Values estimated by a neural network for materials that may not exist.

When CaNb$_2$O$_4$ (010)/zinc hexafluorostannate (11-20) is calculated with ML-r2SCAN+rVV10 with HSE06 band edges, the valence offset (film less substrate) is 5.82 eV.
When lanthanum gallate (001)/scandium oxide (100) is calculated with ML-r2SCAN+rVV10 with HSE06 band edges, the valence offset (film less substrate) is -0.04 eV.
We ran ML-r2SCAN+rVV10 with HSE06 band edges on I-42d ZnSnP2(110) on Fm-3m BaF2(110) and found that its valence offset (film less substrate) is 5.12 eV.
We ran ML-r2SCAN+rVV10 with HSE06 band edges on hexagonal cadmium selenide (10-10)/cubic lanthanum oxide (110) and found that its valence offset (film less substrate) is 0.95 eV.
When I-42d AgAlS2(101) on I-42d CuBSe2(103) is calculated with ML-r2SCAN+rVV10 with HSE06 band edges, the valence offset (film less substrate) is -1.04 eV.
We ran ML-r2SCAN+rVV10 with HSE06 band edges on ruthenium diantimonide (010)/lanthanum scandate (001) and found that its valence offset (film less substrate) is 2.68 eV.
When P63/mmc Sc2O2S(0001) on F-43m SiC(111)A, fit 3 is calculated with ML-r2SCAN+rVV10 with HSE06 band edges, the valence offset (film less substrate) is -0.88 eV.
When NaErS$_2$ (10-14)/ferroelectric orthorhombic hafnium oxide (110), lattice match 2 is calculated with ML-r2SCAN+rVV10 with HSE06 band edges (remark: 4f levels left out), the valence offset (film less substrate) is 1.92 eV.
When tin sesquisulfide (001)/indium monoselenide (0001) (P-6m2) is calculated with ML-r2SCAN+rVV10 with HSE06 band edges, the valence offset (film less substrate) is 0.18 eV.
When magnesium fluoride (101)/scandium oxide (110) is calculated with ML-r2SCAN+rVV10 with HSE06 band edges, the valence offset (film less substrate) is -2.77 eV.
We ran ML-r2SCAN+rVV10 with HSE06 band edges on I4/mcm TlSe(100) on P-6m2 InSe(0001) and found that its valence offset (film less substrate) is 0.28 eV.
When P42/nmc ZrO2(001) on Pnma CsPbBr3(010) is calculated with ML-r2SCAN+rVV10 with HSE06 band edges, the valence offset (film less substrate) is -2.88 eV.